At the ML-r2SCAN level, Sc9Ti21Sb8N4 (R-3m) shows an electron-phonon resistivity at 300 K of 169 μΩ-cm.
According to ML-PBEsol, Y11Al6Ni6 (Pmm2) has an electron-phonon resistivity at 300 K of 118 μΩ-cm.
At the ML-PBEsol level, FeRuIrSi (F-43m) shows an electron-phonon resistivity at 300 K of 19.2 μΩ-cm.
According to ML-r2SCAN, tetragonal FeAu₂Al₂ (I4/mmm, tetragonal) has an electron-phonon resistivity at 300 K of 13.9 μΩ-cm.
At the ML-PBEsol level, Y2FeRhAl4 (Amm2) shows an electron-phonon resistivity at 300 K of 52 μΩ-cm.
According to ML-r2SCAN, tetragonal YIr₂ (I4/mmm, tetragonal) has an electron-phonon resistivity at 300 K of 33.0 μΩ-cm.
At the ML-r2SCAN level, orthorhombic Hf₃NbC₃ (Cmcm, orthorhombic) shows an electron-phonon resistivity at 300 K of 34.9 μΩ-cm.
According to ML-r2SCAN, orthorhombic ScSi₃ (Cmcm, orthorhombic) has an electron-phonon resistivity at 300 K of 17.8 μΩ-cm.
According to ML-r2SCAN, orthorhombic HfRh₂ (Cmmm, orthorhombic) has an electron-phonon resistivity at 300 K of 14.6 μΩ-cm.
At the ML-r2SCAN level, orthorhombic KLu₈BNO (Imma, orthorhombic) shows an electron-phonon resistivity at 300 K of 64 μΩ-cm.
According to ML-PBEsol, Ag5Ga3 (Pmm2) has an electron-phonon resistivity at 300 K of 10.1 μΩ-cm.
According to ML-r2SCAN, PtBe (P-3m1) has an electron-phonon resistivity at 300 K of 4.7 μΩ-cm.
At the ML-r2SCAN level, hexagonal Mg₃Zn (P6₃/mmc, hexagonal) shows an electron-phonon resistivity at 300 K of 8.7 μΩ-cm.
At the ML-r2SCAN level, tetragonal SmB₂Ir₂ (P4/mbm, tetragonal) shows an electron-phonon resistivity at 300 K of 39.4 μΩ-cm.
According to ML-PBEsol + spin-orbit coupling, orthorhombic Ba₂CdAl₂ (Immm, orthorhombic) has an electron-phonon resistivity at 300 K of 82 μΩ-cm.
According to ML-PBEsol, cubic Rh₂TiGe (Fm3̄m, cubic) has an electron-phonon resistivity at 300 K of 99 μΩ-cm.
According to ML-r2SCAN, tetragonal PtGa₃ (P4₂/mnm, tetragonal) has an electron-phonon resistivity at 300 K of 55 μΩ-cm.
According to ML-PBEsol, rhombohedral GeMo₂N₄ (R3m, rhombohedral) has an electron-phonon resistivity at 300 K of 36.4 μΩ-cm.
At the ML-r2SCAN level, monoclinic CrRh₄Al₃ (C2/m, monoclinic) shows an electron-phonon resistivity at 300 K of 33.5 μΩ-cm.
At the ML-PBEsol level, rhombohedral Sr₂Cu₁₅Pt₂ (R3̄m, rhombohedral) shows an electron-phonon resistivity at 300 K of 8.8 μΩ-cm.
At the ML-r2SCAN level, Hf3Zr4TaN6 (P-1) shows an electron-phonon resistivity at 300 K of 42.2 μΩ-cm.
At the ML-r2SCAN level, triclinic Ta₂AlN (P1, triclinic) shows an electron-phonon resistivity at 300 K of 49 μΩ-cm.
At the ML-r2SCAN level, orthorhombic Ca₂Ir (Pnma, orthorhombic) shows an electron-phonon resistivity at 300 K of 39.7 μΩ-cm.
According to ML-PBEsol, orthorhombic Mn₆NbCrGe₇ (Immm, orthorhombic) has an electron-phonon resistivity at 300 K of 81 μΩ-cm.